A fitted model's guesses for real and hypothetical materials

We ran ML-r2SCAN meta-GGA on the NbO/diamond(100) contact and found that its specific interface energy γi is 2.8 J/m2.
When Ru2Si on InAlAs2(001) is calculated with ML-r2SCAN meta-GGA, the specific interface energy γi is 1.1 J/m2.